Estimated by a model fitted to DFT

a trigonal PtSe2(0001)/orthorhombic ZrSi(010) junction was studied in ML-predicted r2SCAN+rVV10, where its interfacial work of separation equals 0.66 J/m².
Fm-3m Rh2P(111) on Im-3m Ta(100) was studied in ML-predicted r2SCAN+rVV10, where its interfacial work of separation equals 4.43 J/m².
Within ML-predicted r2SCAN+rVV10, a tetragonal SrNb4O6(001)/face-centered cubic Ag(100) junction is found to have an interfacial work of separation of 1.16 J/m².
Within ML-predicted r2SCAN+rVV10, a cubic SrHg(100)/monoclinic Zn2V2O7(021) junction (remark: this method failed a lab check: work of separation) is found to have an interfacial work of separation of 2.29 J/m².
P42/mnm MoO2(100) on R-3m Ba3P2O8(0001) was studied in ML-predicted r2SCAN+rVV10 (remark: this method failed a lab check: work of separation), where its interfacial work of separation equals 0.53 J/m².
Pm-3m TmIn3(100) on Fm-3m NaBr(110) was studied in ML-predicted r2SCAN+rVV10 (remark: this method failed a lab check: work of separation), where its interfacial work of separation equals 0.52 J/m².
Within ML-predicted r2SCAN+rVV10, a tetragonal Ta2B(001)/L12 ThRh3(100) junction is found to have an interfacial work of separation of 6.48 J/m².
Within ML-predicted r2SCAN+rVV10, a cubic YB12(100)/cubic Cu3Au(100) junction is found to have an interfacial work of separation of 3.51 J/m².
a cubic YbHg(110)/orthorhombic YF3(010) junction was studied in ML-predicted r2SCAN+rVV10 (remark: this method failed a lab check: work of separation), where its interfacial work of separation equals 0.85 J/m².
Within ML-predicted r2SCAN+rVV10, an orthorhombic CuTe(001)/monoclinic SrNb2O6(011) junction (remark: this method failed a lab check: work of separation) is found to have an interfacial work of separation of 0.29 J/m².
Within ML-predicted r2SCAN+rVV10, Ni(001) on a BaSO4(100) substrate (remark: this method failed a lab check: a work of adhesion's change between two substrates) is found to have an interfacial work of separation of 0.71 J/m².
Within ML-predicted r2SCAN+rVV10, an α-Al(100)/trigonal ThCu2P2(0001) junction (remark: this method failed a lab check: work of separation) is found to have an interfacial work of separation of 1.46 J/m².